Estimates for ideal, clean interfaces

Ga₇Te₁₀(01-12) on rhombohedral CuAlO₂(11-20) by ML-r²SCAN+rVV10 -> ideal work of separation 0.64 J/m2
P-62m Pt2Ge(10-11) on Pmn21 Ag3PS4(100) by ML-r²SCAN+rVV10 (remark: this method failed a lab check: work of separation) -> ideal work of separation 1.37 J/m2
Ta₂N(0001) on CaMg₂Bi₂(0001) by ML-r²SCAN+rVV10 (remark: this method failed a lab check: work of separation) -> ideal work of separation 2 J/m2
LuMg(100) on AuSn(0001) by ML-r²SCAN+rVV10 -> ideal work of separation 3.78 J/m2
SrCl₂(111) on GaAsO₄(0001) by ML-r²SCAN+rVV10 -> ideal work of separation 0.99 J/m2
Pm-3m TbMg(110) on Cmce P(010) by ML-r²SCAN+rVV10 (remark: this method failed a lab check: work of separation) -> ideal work of separation 1.99 J/m2
TiAl₃(001) on Cs₂TeBr₆(100) by ML-r²SCAN+rVV10 (remark: this method failed a lab check: work of separation) -> ideal work of separation 0.42 J/m2
K(110) on top of C49-structured ZrSi₂(001) by ML-r²SCAN+rVV10 (remark: this method has passed no lab check, and failed one on pairs that react) -> ideal work of separation 0.87 J/m2
Ti₂AlN(0001) on YNi₂(100) by ML-r²SCAN+rVV10 -> ideal work of separation 4.13 J/m2
ZrN(100) on SnO₂(101) by ML-r²SCAN+rVV10 (remark: this method failed a lab check: work of separation) -> ideal work of separation 2.9 J/m2
TbAs(100) on Ni₃Ge(100) by ML-r²SCAN+rVV10 -> ideal work of separation 2.93 J/m2
Fm-3m ScSb(100) on R-3m CuAlO2(01-12) by ML-r²SCAN+rVV10 (remark: this method failed a lab check: work of separation) -> ideal work of separation 0.77 J/m2